Estimates from a network trained on simulations for materials that may not exist (not calculations)

ML-r2SCAN meta-GGA run on Zr18Mn4Al8W (Cmce, orthorhombic) finished: plasma frequency = 1.53 eV
ML-r2SCAN meta-GGA run on HfZr3SnPd9Pt (C2/m, monoclinic) finished: resistivity at 300 K = 31.0 μΩ cm